Surrogate-model predictions

Within ML-r2SCAN+rVV10, I4/mmm MoSi2(101) on I-42m Ag2ZnSnS4(103) (remark: this method failed a lab check: work of separation) is found to have an ideal work of separation (W_sep) of 2 J m⁻².

Within ML-r2SCAN+rVV10, P6/mmm TiB2(10-11) on P-3m1 CaMg2Sb2(0001) (remark: this method failed a lab check: work of separation) is found to have an ideal work of separation (W_sep) of 1.5 J m⁻².

Within ML-r2SCAN+rVV10, a film of TeO2(101) on BaCl2(100) is found to have an ideal work of separation (W_sep) of 0.6 J m⁻².

Within ML-r2SCAN+rVV10, a film of Si3Ge(112) [diamond structure (110)] on GdTaO4(001) is found to have an ideal work of separation (W_sep) of 1.2 J m⁻².

Within ML-r2SCAN+rVV10, Y-ended aluminium diboride-type YB2(11−21) with a Cd(0001) overlayer (remark: this method has passed no lab check, and failed one on pairs that react) is found to have a separation work of 1.6 J m⁻².

I-42d ZnSnAs2(100) on I-42d AgAlS2(101) was studied in ML-r2SCAN+rVV10, where its ideal work of separation (W_sep) equals 0.7 J m⁻².

a film of Y3Ge4(001) on SiO2(100) (P43212) was studied in ML-r2SCAN+rVV10 (remark: this method failed a lab check: work of separation), where its ideal work of separation (W_sep) equals 2.7 J m⁻².

P2/c YTaO4(001) on R-3c Al2O3(11-23) was studied in ML-r2SCAN+rVV10, where its ideal work of separation (W_sep) equals 1.6 J m⁻².

Within ML-r2SCAN+rVV10, a film of SrGa4(101) on Mo(110) is found to have an ideal work of separation (W_sep) of 3.4 J m⁻².

a film of FeAs2(101) on NaMgAs(001) was studied in ML-r2SCAN+rVV10, where its ideal work of separation (W_sep) equals 0.7 J m⁻².

a film of Sr4As2O(001) on NaMgF3(101) was studied in ML-r2SCAN+rVV10, where its ideal work of separation (W_sep) equals 0.6 J m⁻².

Ca(111) on MgTiO3(0001) (ilmenite structure) was studied in ML-r2SCAN+rVV10 (remark: this method failed a lab check: a work of adhesion's change between two substrates), where its separation work equals 1.8 J m⁻².

a film of Ta2N(10-10) on TiGe2(111) was studied in ML-r2SCAN+rVV10, where its ideal work of separation (W_sep) equals 3.1 J m⁻².

Within ML-r2SCAN+rVV10, a film of Pt(111) on hexagonal CdS(0001)B (remark: this method failed a lab check: work of separation) is found to have an ideal work of separation (W_sep) of 1.9 J m⁻².

Within ML-r2SCAN+rVV10, a film of Ra(110) on WC(10-10) is found to have an ideal work of separation (W_sep) of 2.2 J m⁻².

a film of TmIn3(110) on Lu2Si2O7(010) was studied in ML-r2SCAN+rVV10 (remark: this method failed a lab check: work of separation), where its ideal work of separation (W_sep) equals 1.4 J m⁻².

Within ML-r2SCAN+rVV10, a film of Mo3Si(110) on BeSiN2(010) (remark: this method failed a lab check: work of separation) is found to have an ideal work of separation (W_sep) of 3 J m⁻².

Within ML-r2SCAN+rVV10, Cmcm Y3Ge4(001) on Pnma LaAsTe(001) (remark: this method failed a lab check: work of separation) is found to have an ideal work of separation (W_sep) of 1.1 J m⁻².

Pm-3m Pd3Sn(110) on P4/nmm SrTiN2(001) was studied in ML-r2SCAN+rVV10 (remark: this method failed a lab check: work of separation), where its ideal work of separation (W_sep) equals 2 J m⁻².

Within ML-r2SCAN+rVV10, a film of Ta(110) on YIr2(110) is found to have an ideal work of separation (W_sep) of 5 J m⁻².

Within ML-r2SCAN+rVV10, a film of BaPbO3(121) on CsAu(110) is found to have an ideal work of separation (W_sep) of 0.8 J m⁻².

Within ML-r2SCAN+rVV10, a film of Hf5Si3(10-10) on La3TaO7(001) (remark: this method failed a lab check: work of separation) is found to have an ideal work of separation (W_sep) of 2 J m⁻².

P63/mmc Ru(0001) on P-3m1 Sc2C(10-10) was studied in ML-r2SCAN+rVV10, where its ideal work of separation (W_sep) equals 3.2 J m⁻².

Os(0001) on BeAl2O4(100) (olivine structure) was studied in ML-r2SCAN+rVV10 (remark: this method failed a lab check: a work of adhesion's change between two substrates), where its separation work equals 1.6 J m⁻².

Within ML-r2SCAN+rVV10, a film of NbAs(001) on TaSi2(0001) is found to have an ideal work of separation (W_sep) of 5 J m⁻².

Pm-3m VRh3(110) on Fm-3m BaO(100) was studied in ML-r2SCAN+rVV10 (remark: this method failed a lab check: work of separation), where its ideal work of separation (W_sep) equals 1.9 J m⁻².

B-ended CuAl2-type Mo2B(001) with a Sn(100) overlayer was studied in ML-r2SCAN+rVV10 (remark: this method has passed no lab check, and failed one on pairs that react), where its separation work equals 1.9 J m⁻².

a film of Co2Si(101) on RbSmSe2(10-14) was studied in ML-r2SCAN+rVV10 (remark: this method failed a lab check: work of separation), where its ideal work of separation (W_sep) equals 1.5 J m⁻².

Within ML-r2SCAN+rVV10, a film of Ir(110) on InI(010) (remark: this method failed a lab check: work of separation) is found to have an ideal work of separation (W_sep) of 1.8 J m⁻².

Pnma Cr3C(001) on P63/mmc Lu(10-10) was studied in ML-r2SCAN+rVV10, where its ideal work of separation (W_sep) equals 4 J m⁻².

Within ML-r2SCAN+rVV10, Cmcm YSi(111) on Fm-3m Ac(100) is found to have an ideal work of separation (W_sep) of 1.6 J m⁻².

P63/mmc Be(0001) on Im-3m W(110) was studied in ML-r2SCAN+rVV10, where its ideal work of separation (W_sep) equals 4.6 J m⁻².